Machine-learning estimates, not calculations

| crystal | symmetry | system | method | result |
|---|---|---|---|---|
| monoclinic ZrO₂ | - | barium-for-zirconium substitution next to a phosphorus-for-zirconium substitution (BaZr–PZr) | ML-predicted HSE | binding energy (positive if they attract) (Fermi level at mid-gap) 1.45 eV |
| CuAu-type InGaAs₂ | - | gallium-on-arsenic antisite defect next to a strontium-for-gallium substitution (GaAs–SrGa), atomically ordered alloy | ML-estimated HSE | binding energy (positive if they attract) (Fermi level at the valence band's top) 0.95 eV |
| wurtzite GaN | P63mc | Fe on Ga's site next to interstitial Cu | ML-HSE | binding energy (positive if they attract) (Fe_Ga(0) + Cu_i(+2) → Fe_Ga–Cu_i(+2)) 0.41 eV |
| monoclinic Ga₂O₃ | - | carbon-for-oxygen substitution next to a strontium-for-gallium substitution (CO–SrGa) | ML-estimated HSE | binding energy (positive if they attract) (C_O(-1) + Sr_Ga(-1) → C_O–Sr_Ga(-2)) -0.97 eV |
| GaAs | - | carbon-for-arsenic substitution next to an indium-for-gallium substitution (CAs–InGa) | ML-predicted HSE | binding energy (positive if they attract) (between neutral defects) 0.07 eV |
| α-Al₂O₃ | - | gallium-for-aluminum substitution next to a nitrogen interstitial (Ga_Al–Nᵢ) | ML-predicted HSE | binding energy (positive if they attract) (between neutral defects) 0.05 eV |
| ZnO | - | sodium-for-zinc substitution next to a selenium-for-oxygen substitution (NaZn–SeO) | estimated HSE | binding energy (positive if they attract) (Na_Zn(-1) + Se_O(0) → Na_Zn–Se_O(-1)) -0.11 eV |
| zinc-blende ZnS | F-43m | interstitial Be next to interstitial Li | ML-estimated HSE | binding energy (positive if they attract) (Fermi level at the valence band's top) -0.75 eV |
| romarchite (SnO) | - | boron-for-tin substitution next to a chlorine-for-oxygen substitution (BSn–ClO) | ML-estimated HSE | binding energy (positive if they attract) (B_Sn(-1) + Cl_O(+1) → B_Sn–Cl_O(0)) 0.85 eV |
| InGaZnO₄ | P2/m | magnesium-for-indium substitution next to a lithium interstitial (Mg_In–Liᵢ), atomically ordered alloy | ML-predicted HSE | binding energy (positive if they attract) (between neutral defects) 3.07 eV |
| zinc blende SiGe | - | platinum-for-germanium substitution next to a hydrogen interstitial (Pt_Ge–Hᵢ), atomically ordered alloy | ML-predicted HSE | binding energy (positive if they attract) (Pt_Ge(-1) + H_i(-1) → Pt_Ge–H_i(-2)) 0.61 eV |
| AlN | - | magnesium-for-aluminum substitution next to an iron interstitial (Mg_Al–Feᵢ) | ML-estimated HSE | binding energy (positive if they attract) (Mg_Al(-1) + Fe_i(0) → Mg_Al–Fe_i(-1)) 0.28 eV |
| bixbyite In₂O₃ | Ia3̄ | sulfur-for-oxygen substitution next to a zinc-for-indium substitution (SO–ZnIn) | estimated HSE | binding energy (positive if they attract) (Fermi level at mid-gap) 1.95 eV |
| hexagonal La₂O₃ | - | strontium-for-lanthanum substitution next to a tellurium-for-oxygen substitution (SrLa–TeO) | estimated HSE | binding energy (positive if they attract) (between neutral defects) 1.74 eV |
| diamond cubic Si | Fd-3m | interstitial H next to interstitial Ni | ML-estimated HSE | binding energy (positive if they attract) (between neutral defects) 0.45 eV |
| Cu₂O | Pn3̄m | nitrogen-for-oxygen substitution next to a carbon interstitial (N_O–Cᵢ) | ML-predicted HSE | binding energy (positive if they attract) (Fermi level at the valence band's top) 2.16 eV |
| rutile (TiO₂) | - | niobium-for-titanium substitution next to a nickel-for-titanium substitution (NbTi–NiTi) | ML-estimated HSE | binding energy (positive if they attract) (between neutral defects) 2.24 eV |
| beta-Si₃N₄ | - | scandium-for-silicon substitution next to a beryllium interstitial (Sc_Si–Beᵢ) | surrogate HSE | binding energy (positive if they attract) (between neutral defects) 3.63 eV |
| α-quartz SiO₂ | P3₂21 | fluorine interstitial next to the oxygen self-interstitial (Fᵢ–Oᵢ) | surrogate HSE | binding energy (positive if they attract) (F_i(-1) + O_i(-2) → F_i–O_i(-3)) -1.01 eV |
| GaP | - | tantalum-for-gallium substitution next to a tantalum-for-gallium substitution (TaGa–TaGa) | ML-estimated HSE | binding energy (positive if they attract) (Ta_Ga(+1) + Ta_Ga(+2) → Ta_Ga–Ta_Ga(+3)) -0.57 eV |
| h-BN | - | gallium-for-boron substitution next to an yttrium-for-boron substitution (GaB–YB) | ML-HSE | binding energy (positive if they attract) (Ga_B(0) + Y_B(+1) → Ga_B–Y_B(+1)) 0.52 eV |
| zinc-blende InP | F-43m | Sr on In's site next to Ta on In's site | ML-estimated HSE | binding energy (positive if they attract) (Fermi level at the valence band's top) 0.58 eV |
| zinc-blende AlAs | F-43m | F on As's site next to interstitial vanadium (V, which isn't a vacancy) | ML-HSE | binding energy (positive if they attract) (Fermi level at mid-gap) 1.15 eV |
| HfZrO₄ | Pc | indium-for-hafnium substitution next to a magnesium-for-hafnium substitution (InHf–MgHf), atomically ordered alloy | estimated HSE | binding energy (positive if they attract) (In_Hf(-1) + Mg_Hf(-2) → In_Hf–Mg_Hf(-3)) -0.22 eV |